Estimated by a model fitted to DFT

Within estimated HSE06, a P–Ba defect pair (P<sub>Te</sub>–Ba<sub>Cd</sub>) in cadmium telluride (CdTe) is found to have an association energy (Fermi level in the middle of the gap, positive means attraction) of 0.35 eV. Within ML-predicted HSE06, a Br–Bi defect pair (Br<sub>Ge</sub>–Bi<sub>Ge</sub>) in germanium (Ge) is found to have an association energy (neutral pair from neutral constituents, positive means attraction) of 1.12 eV. Within ML-predicted HSE06, a vacancy–Sn defect pair (V<sub>Si</sub>–Sn<sub>Hf</sub>) in hafnium silicate (HfSiO<sub>4</sub>) (space group I4<sub>1</sub>/amd, #141) is found to have an association energy ((Sn<sub>Hf</sub>–V<sub>Si</sub>) (q = 0) formed from Sn<sub>Hf</sub> (q = 0) + V<sub>Si</sub> (q = 0), positive means attraction) of 0.36 eV. Within surrogate HSE06, a H–S defect pair (H<sub>i</sub>–S<sub>N</sub>) in sinoite (disilicon dinitride oxide) is found to have an association energy ((S<sub>N</sub>–H<sub>i</sub>) (q = -2) formed from S<sub>N</sub> (q = -1) + H<sub>i</sub> (q = -1), positive means attraction) of -0.33 eV. A P–Nb defect pair (P<sub>Si</sub>–Nb<sub>Si</sub>) in alpha-quartz silica (space group P3<sub>2</sub>21, #154) was studied in estimated HSE06, where its association energy ((Nb<sub>Si</sub>–P<sub>Si</sub>) (q = +2) formed from Nb<sub>Si</sub> (q = +1) + P<sub>Si</sub> (q = +1), positive means attraction) equals -0.69 eV. Al on B's site next to interstitial K in h-BN (space group P63/mmc) was studied in ML-estimated HSE06, where its association energy (Fermi level at the valence band maximum, positive means attraction) equals 0.57 eV. Within estimated HSE06, a F–As defect pair (F<sub>i</sub>–As<sub>O</sub>) in zinc oxide (ZnO) is found to have an association energy (neutral pair from neutral constituents, positive means attraction) of 1.83 eV. Within ML-predicted HSE06, a Cu–Cu defect pair (Cu<sub>i</sub>–Cu<sub>i</sub>) in baddeleyite-type hafnia is found to have an association energy (Fermi level at the host's own trapped hole's level, positive means attraction) of -1.6 eV. A F–B defect pair (F<sub>Si</sub>–B<sub>Si</sub>) in beta-silicon carbide was studied in estimated HSE06, where its association energy ((B<sub>Si</sub>–F<sub>Si</sub>) (q = -1) formed from B<sub>Si</sub> (q = -1) + F<sub>Si</sub> (q = 0), positive means attraction) equals 0.72 eV. Within ML-HSE06, C on O's site next to Te on O's site in tetragonal SrTiO3 (space group I4/mcm) is found to have an association energy ((C<sub>O</sub>–Te<sub>O</sub>) (q = 0) formed from C<sub>O</sub> (q = 0) + Te<sub>O</sub> (q = 0), positive means attraction) of 0.73 eV. A vacancy–S defect pair (V<sub>N</sub>–S<sub>N</sub>) in beta-silicon nitride was studied in estimated HSE06, where its association energy ((S<sub>N</sub>–V<sub>N</sub>) (q = -3) formed from S<sub>N</sub> (q = -1) + V<sub>N</sub> (q = -2), positive means attraction) equals 1.41 eV. A K–F defect pair (K<sub>i</sub>–F<sub>P</sub>) in indium phosphide (InP) was studied in ML-predicted HSE06, where its association energy ((F<sub>P</sub>–K<sub>i</sub>) (q = 0) formed from F<sub>P</sub> (q = 0) + K<sub>i</sub> (q = +1) + e⁻, positive means attraction) equals 0.54 eV.